Task: estimate the ML-r2SCAN+rVV10 result for the (210) surface of MgBeTe2 [Pna21].
Answer: surface energy 0.45 J/m2

Task: estimate the ML-r2SCAN+rVV10 result for the (110) facet of CsCl [Pm-3m].
Answer: ionization potential 5.80 eV

Q: What does ML-r2SCAN meta-GGA give for a-GaN (atomic ratio Ga:N = 38:62, density 2.884 g/cm³) (remark: a learned potential made the glass)?
A: The static dielectric constant is 12.9.

Q: What does ML-r2SCAN+rVV10 give for PbAgGeSb metallic glass (atomic ratio Pb:Ag:Ge:Sb = 53:20:13:14) (remark: a learned potential made the glass)?
A: The density is 8.34 g/cm³.

Task: estimate the ML-r2SCAN meta-GGA result for Ti2FeW2Mo4 [C2/m].
Answer: shear modulus 94 GPa

Q: What does ML-HSE06 hybrid DFT give for Cs4Zn2GeSiTe8 [Pca2_1]?
A: The predicted band gap is 1.56 eV.

Task: estimate the ML-r2SCAN+rVV10 with HSE06 band edges result for Pd(111)/1L-BiOI (remark: this method failed a lab check).
Answer: electron barrier -0.24 eV

Task: estimate the ML-r2SCAN meta-GGA result for the (001) surface of V8Fe11Si6Ge [Pm].
Answer: surface energy 2.60 J/m2

Q: What does ML-HSE06 hybrid DFT give for Fe17O24 [Cm]?
A: The predicted band gap is 0.98 eV.

Task: estimate the ML-r2SCAN+U result for Ni2CrRhO6 [C2/m].
Answer: plasma frequency 1.37 eV

Q: What does ML-r2SCAN with HSE06's shift give for a-Hf–Al–Zr–O–N (28.8 at.% Hf, 5.2 at.% Al, 3 at.% Zr, 46.7 at.% O and 16.4 at.% N) (remark: a learned potential made the glass; this method failed a lab check)?
A: The predicted Tauc gap is 3.78 eV.

Q: What does ML-r2SCAN with HSE06 band edges give for Al on Ge's site in CdGeAsP [Cc] (remark: further charges may be stable)?
A: The transition level above valence band (0/-1) is 0.00 eV.

Q: What does ML-HSE06 with spin–orbit coupling give for AlGaAs (50% Al)/ZnSeTe (12.5% Te) grown on GaAs0.5P0.5(110) (remark: this method failed a lab check)?
A: The electron barrier from the first layer into the second is -0.09 eV.

Q: What does ML-r2SCAN+rVV10 with HSE06 band edges give for the orthorhombic Ag3Sn(001)/cubic TiPtGe(100) contact (remark: this method failed a lab check)?
A: The electron barrier is 0.98 eV.

Q: What does ML-r2SCAN with HSE06 band edges give for Au3Cu on Si(111), with segregated Se (remark: this method failed a lab check)?
A: The electron barrier is 0.50 eV.

Q: What does ML-r2SCAN on a learned potential's paths give for H migration by the interstitial mechanism in C8H13N2O5P [Pc] (charge: 1, path: the easiest)?
A: The migration barrier is 0.46 eV.

Task: estimate the ML-r2SCAN+rVV10 result for cubic FeCo(110) on a tetragonal CsAgO(100) substrate (remark: this method failed a lab check).
Answer: work of separation 1.06 J/m²

Task: estimate the ML-r2SCAN meta-GGA result for LaRhSe3 [Pnma].
Answer: electron effective mass 0.74 m_e

Q: What does ML-r2SCAN meta-GGA give for FeBP metallic glass (atomic ratio Fe:B:P = 68:22:10) (remark: a learned potential made the glass; the modulus is about 15% above a fully relaxed glass's)?
A: The Young's modulus is 180 GPa.

Q: What does ML-r2SCAN with HSE06 band edges give for Ta2Ni on O-terminated diamond(001) (remark: this method failed a lab check)?
A: The electron barrier is 3.00 eV.

Q: What does ML-DD-RSH-CAM give for V_Mg in Sr3Mg7Ge7As8P8 [I2_13] (remark: further charges may be stable)?
A: The transition level above valence band (+1/0) is 0.29 eV.

Task: estimate the ML-r2SCAN+U result for PaV(AsO4)2 [P-3m1].
Answer: electron effective mass 8.8 m_e

Q: What does ML-HSE06 hybrid DFT give for MgZnScSbSe5 [R3m]?
A: The predicted band gap is 1.36 eV.

Q: What does ML-r2SCAN meta-GGA give for the (102) facet of Ca4GeN4 [P2_1/c]?
A: The ionization potential is 2.92 eV.

Task: estimate the ML-r2SCAN+rVV10 result for the (0001) facet of Zr2GaAl3 [R-3m].
Answer: work function 3.84 eV

Q: What does ML-r2SCAN meta-GGA give for Ca2BeZn2O5 [Cc] (temperature: 300)?
A: The mean lattice thermal conductivity with one isotope of each element at 300 K by the Boltzmann equation in r2SCAN is 4.2 W/(m K).

Q: What does ML-r2SCAN meta-GGA give for crystalline Zr on an a-HfSiO4 substrate, with 4.5 O/nm² at the interface (remark: a learned potential made the glass)?
A: The unrelaxed work of separation is 2.29 J/m².

Task: estimate the ML-HSE06 with spin–orbit coupling result for In0.25Ga0.75As0.75Sb0.25/In0.5Al0.5As0.25P0.75 on Zn0.25Cd0.3125Mg0.4375S0.75Se0.25(001) (remark: this method failed a lab check).
Answer: hole barrier from the first layer into the second 1.04 eV

Task: estimate the ML-r2SCAN+U and PBEsol+U result for Fe2ScF9 [P-3m1].
Answer: static dielectric constant 8.1

Task: estimate the ML-r2SCAN meta-GGA result for a neutral O vacancy in Ba2GaNbO6 [P21/c] (O-rich).
Answer: formation energy 5.68 eV

Q: What does ML-r2SCAN+rVV10 give for C22H30N4O6 [P-1]?
A: The formation energy is -0.27 eV/atom.

Q: What does ML-HSE06 hybrid DFT give for the (101) facet of ScCuAg2GeS4 [P-1] (from the bulk band edges)?
A: The ionization potential is 5.73 eV.